These calculated values have been blurred a little, so none is exact

compound; case; method; remark; (+1/0) charge transition level above the VBM [eV]
Si; (In(Si)–Ge(Si)) defect complex; approximate hybrid DFT (HSE06); "Ge_Si–In_Si(+1) may not be converged; Ge_Si–In_Si(0) may not be converged; at or just beyond a band edge in HSE06"; -0.09